Learned estimates of DFT results for possibly hypothetical materials:

Calculations on amorphous S68Mg32 oxynitride with 32% N with ML-DFT-HSE06 (remark: a learned potential made the glass) yield an estimated gap with tail states of 4.25 eV.
Calculations on rhombohedral Co6OsSi3Ti6Zr2 [R-3m] with ML-DFT-r2SCAN yield a shear modulus of 103 GPa.
Calculations on Ni migration by the interstitial mechanism in Pt2Ni3 [P-3m1] (path: the easiest) with ML-r2SCAN on a learned potential's paths yield a migration barrier of 0.42 eV.
Calculations on GaAs0.875P0.125/CdSe0.875Te0.125 on InAs0.375P0.625(001) with ML-HSE06+SOC (remark: this method failed a lab check) yield an electron barrier from the first layer into the second of -0.17 eV.
Calculations on c-BN (001) with a LuB2 overlayer with ML-r2SCAN with HSE06 band edges (remark: this method failed a lab check) yield an electron barrier of 2.92 eV.
Calculations on Si (111) with a CoAl overlayer with ML-r2SCAN with HSE06 band edges (remark: this method failed a lab check) yield an electron barrier of 0.50 eV.
With ML-DFT-r2SCAN, we obtain for amorphous Al41Si30Zr29 oxide (remark: a learned potential made the glass) a static dielectric constant of 10.0.
With ML-HSE06 on a learned potential's paths, we obtain for Ag vacancy migration in rhombohedral AgO2Sc [R-3m] (ion charge: 1, path: the easiest) a migration barrier of 0.63 eV.
With ML-r2SCAN+rVV10, we obtain for amorphous Ge0.58Ti0.42O2 (remark: a learned potential made the glass) a formation energy of -2.36 eV/atom.
Calculations on amorphous Hf0.54Zr0.38Ba0.08O1.92 with ML-DFT-r2SCAN (remark: a learned potential made the glass) yield a static dielectric constant of 19.9.
With ML-r2SCAN+rVV10, we obtain for amorphous Si0.89Bi0.11O1.94 (remark: a learned potential made the glass) a Young's modulus of 60 GPa.
With ML-PBEsol+U, we obtain for orthorhombic In2NbO5 [Pna21] (remark: without LO-TO splitting) a top optical phonon of 792 cm-1.
With ML-r2SCAN+rVV10, we obtain for the tetragonal BaNb4O6 (001)/sillenite-type Bi12SiO20 (100) interface (remark: this method failed a lab check) a work of separation of 1.50 J/m².
Calculations on the IrTe2/1L MoSSe (Se side down) contact with ML-r2SCAN+rVV10 yield a unrelaxed work of separation of 0.32 J/m².
With ML-DFT-HSE06, we obtain for tetragonal Al2CaN4Th [I-42m] an estimated band gap of 3.00 eV.
Calculations on amorphous silicon yttrium oxynitride (Y/(Si+Y) = 0.36, N/(N+O) = 0.31) with ML-DFT-HSE06 (remark: a learned potential made the glass) yield an estimated gap with tail states of 4.54 eV.